Q: What does ML-DD-RSH-CAM give for the Np_i defect in AlNpO4 (I41md, #109) (remark: further charges may be stable)?
A: The (0/1-) defect level above the top of the valence band is 3.75 eV.

Q: What does ML-r2SCAN with HSE06 band edges give for the V_Ag defect in Ag2CdGeSe2S2 (C2, #5) (remark: further charges may be stable)?
A: The (0/1-) defect level above the top of the valence band is 0.07 eV.

Q: What does ML-r2SCAN+rVV10 with HSE06 band edges give for the V_S defect in BaMnSc2S5 (Pnnm, #58) (remark: further charges may be stable)?
A: The (0/1-) defect level above the top of the valence band is 2.33 eV.

Task: estimate the ML-HSE06 result for Mn on Al's site in BaAl2O4 (P21) (remark: further charges may be stable).
Answer: (0/1-) defect level above the top of the valence band 3.27 eV

Task: estimate the ML-r2SCAN+rVV10 with HSE06 band edges result for the Hg_In defect in HgIn4P4S (R3m, #160) (remark: further charges may be stable).
Answer: (0/1-) defect level above the top of the valence band 0.05 eV

Task: estimate the ML-r2SCAN+rVV10 with HSE06 band edges result for the V_S defect in SrGa2S4 (Fddd, #70) (remark: further charges may be stable).
Answer: (0/1-) defect level above the top of the valence band 3.21 eV

Task: estimate the ML-r2SCAN with HSE06 band edges result for As vacancy in CsW2O5(AsO4) (P212121) (remark: further charges may be stable).
Answer: (0/1-) defect level above the top of the valence band 1.79 eV

Task: estimate the ML-HSE06 result for vanadium at the Zr position in ZnZrNb2O8 (P2, #3) (remark: further charges may be stable).
Answer: (0/1-) defect level above the top of the valence band 2.58 eV

Q: What does ML-HSE06 give for the V_Ag defect in Ag2GaBS4 (I-4, #82) (remark: further charges may be stable)?
A: The (0/1-) defect level above the top of the valence band is 0.10 eV.

Task: estimate the ML-DD-RSH-CAM result for the I_O defect in Sn(PtO3)2 (P21/c, #14) (remark: further charges may be stable).
Answer: (0/1-) defect level above the top of the valence band 2.90 eV

Task: estimate the ML-DD-RSH-CAM result for the N_O defect in CuGaWMo2O8 (C2/m, #12) (remark: further charges may be stable).
Answer: (0/1-) defect level above the top of the valence band 1.06 eV

Task: estimate the ML-r2SCAN with HSE06 band edges result for Co on Zn's site in CuZn2InSe4 (I-42m) (remark: further charges may be stable).
Answer: (0/1-) defect level above the top of the valence band 1.67 eV

Task: estimate the ML-r2SCAN with HSE06 band edges result for F on O's site in Mg2ZnO3 (Pnma) (remark: further charges may be stable).
Answer: (0/1-) defect level above the top of the valence band 4.55 eV

Q: What does ML-r2SCAN with HSE06 band edges give for the Ta_Ga defect in GaAs (F-43m, #216) (remark: further charges may be stable)?
A: The (0/1-) defect level above the top of the valence band is 1.47 eV.

Q: What does ML-DD-RSH-CAM give for the Bi_Be defect in Be2SnSiAs4 (I-4, #82) (remark: further charges may be stable)?
A: The (0/1-) defect level above the top of the valence band is 1.57 eV.

Task: estimate the ML-r2SCAN with HSE06 band edges result for the Cu_Ga defect in GaCuO2 (P63/mmc, #194) (remark: further charges may be stable).
Answer: (0/1-) defect level above the top of the valence band 1.11 eV

Task: estimate the ML-r2SCAN with HSE06 band edges result for the Co_Cu defect in Cu2Ga2Se3S (C2, #5) (remark: further charges may be stable).
Answer: (0/1-) defect level above the top of the valence band 1.85 eV

Task: estimate the ML-r2SCAN with HSE06 band edges result for K vacancy in K5Y2Si4O13F (P21/m) (remark: further charges may be stable).
Answer: (0/1-) defect level above the top of the valence band 1.38 eV

Task: estimate the ML-DD-RSH-CAM result for the N_O defect in BaPr2PdO5 (P4/mbm, #127) (remark: further charges may be stable; 4f levels left out).
Answer: (0/1-) defect level above the top of the valence band 2.48 eV

Q: What does ML-DD-RSH-CAM give for the Mg_In defect in InP (P63mc, #186) (remark: further charges may be stable)?
A: The (0/1-) defect level above the top of the valence band is 0.04 eV.

Task: estimate the ML-r2SCAN+rVV10 with HSE06 band edges result for Pb on Tl's site in KTl2LaS3 (P21/m) (remark: further charges may be stable).
Answer: (0/1-) defect level above the top of the valence band 1.87 eV

Task: estimate the ML-r2SCAN with HSE06 band edges result for Mg on La's site in La2O2Te (I4/mmm) (remark: further charges may be stable).
Answer: (0/1-) defect level above the top of the valence band 0.01 eV

Q: What does ML-HSE06 give for Ni on Bi's site in Sr2MgBiSb (Cmc21) (remark: further charges may be stable)?
A: The (0/1-) defect level above the top of the valence band is 0.42 eV.

Q: What does ML-HSE06 give for the Ni_Pb defect in PbSe (Fm-3m, #225) (remark: further charges may be stable)?
A: The (0/1-) defect level above the top of the valence band is 0.56 eV.

Task: estimate the ML-HSE06 result for the Li_Cd defect in Ag2CdSiS2Se2 (C2, #5) (remark: further charges may be stable).
Answer: (0/1-) defect level above the top of the valence band 0.08 eV

Q: What does ML-DD-RSH-CAM give for the V_N defect in 3C-AlN (remark: further charges may be stable)?
A: The (0/1-) defect level above the top of the valence band is 5.26 eV.

Q: What does ML-r2SCAN+rVV10 with HSE06 band edges give for the Si_O defect in ZnAs2O4 (P21/c, #14) (remark: further charges may be stable)?
A: The (0/1-) defect level above the top of the valence band is 2.89 eV.

Task: estimate the ML-DD-RSH-CAM result for the Zr_Tb defect in Tb3CuSiSe7 (P63, #173) (remark: further charges may be stable; 4f levels left out).
Answer: (0/1-) defect level above the top of the valence band 2.41 eV

Q: What does ML-r2SCAN with HSE06 band edges give for the V_Cs defect in CsMgF3 (P63/mmc, #194) (remark: further charges may be stable)?
A: The (0/1-) defect level above the top of the valence band is 2.45 eV.

Q: What does ML-r2SCAN with HSE06 band edges give for the Eu_W defect in MgWMo2N6 (R3m, #160) (remark: further charges may be stable)?
A: The (0/1-) defect level above the top of the valence band is 0.52 eV.

Q: What does ML-HSE06 give for the V_Ti defect in ordered Hf0.75Ti0.25O2 (P1, #1) (remark: further charges may be stable)?
A: The (0/1-) defect level above the top of the valence band is 1.69 eV.

Task: estimate the ML-HSE06 result for Al on Si's site in Ca2Si (Pnma) (remark: further charges may be stable).
Answer: (0/1-) defect level above the top of the valence band 0.36 eV